# ML estimates for possibly hypothetical materials

Formula & Method & Free energy of segregation to grain boundaries [eV] \\
\hline
solid solution of iridium in platinum at a temperature of 850 K & ML-DFT-r2SCAN & 0.1 \\
solid solution of boron in aluminum at a temperature of 900 K & ML-DFT-r2SCAN & -0.8 \\
solid solution of lanthanum in rhodium at a temperature of 600 K & ML-DFT-r2SCAN & -1.8 \\
Ga in Cu at 750 K & ML-DFT-r2SCAN & -0.2 \\
Mo impurity in HCP Co at T = 850 K & ML-DFT-r2SCAN & -0.2 \\
solid solution of scandium in copper at a temperature of 800 K & ML-DFT-r2SCAN & -0.8 \\
solid solution of bromine in molybdenum at a temperature of 600 K & ML-DFT-r2SCAN & -1.7 \\
solid solution of nitrogen in copper at a temperature of 550 K & ML-DFT-r2SCAN & -0.6 \\
solid solution of manganese in cobalt at a temperature of 650 K & ML-DFT-r2SCAN & -0.3 \\
solid solution of tantalum in aluminum at a temperature of 450 K & ML-DFT-r2SCAN & -0.3 \\
solid solution of manganese in rhodium at a temperature of 600 K & ML-DFT-r2SCAN & -0.1 \\
solid solution of phosphorus in nickel at a temperature of 800 K & ML-DFT-r2SCAN & -1.0 \\
solid solution of hydrogen in aluminum at a temperature of 550 K & ML-DFT-r2SCAN & -0.2 \\
solid solution of zirconium in iridium at a temperature of 500 K & ML-DFT-r2SCAN & -0.8 \\
solid solution of gallium in copper at a temperature of 450 K & ML-DFT-r2SCAN & -0.2 \\
solid solution of arsenic in aluminum at a temperature of 550 K & ML-DFT-r2SCAN & -0.5 \\
solid solution of lithium in tantalum at a temperature of 400 K & ML-DFT-r2SCAN & -0.9 \\
V in Ti at 850 K & ML-DFT-r2SCAN & -0.2 \\
Sb impurity in HCP Co at T = 650 K & ML-DFT-r2SCAN & -0.6 \\
B in Au at 800 K & ML-DFT-r2SCAN & -0.2 \\
solid solution of platinum in rhodium at a temperature of 650 K & ML-DFT-r2SCAN & -0.2 \\
P in Ni at 650 K & ML-DFT-r2SCAN & -1.0 \\
solid solution of iron in aluminum at a temperature of 450 K & ML-DFT-r2SCAN & -0.4 \\
solid solution of palladium in aluminum at a temperature of 550 K & ML-DFT-r2SCAN & -0.4 \\